Properties predicted by machine learning for known or invented materials (not simulated directly):

At the ML-r2SCAN with HSE06 band edges level, a TaRh3/AlP(001) Schottky junction (remark: this method failed a lab check) shows an n-type Schottky barrier of 0.72 eV.

At the ML-r2SCAN with HSE06 band edges level, a Ca2N/InGaAs2(110) Schottky junction (remark: this method failed a lab check) shows an n-type Schottky barrier of -0.18 eV.

According to ML-r2SCAN with HSE06 band edges, Rh on AlN(0001) (remark: this method failed a lab check) has an n-type Schottky barrier of 3.33 eV.

At the ML-r2SCAN with HSE06 band edges level, a MoN/InP(001) Schottky junction (remark: this method failed a lab check) shows an n-type Schottky barrier of 0.30 eV.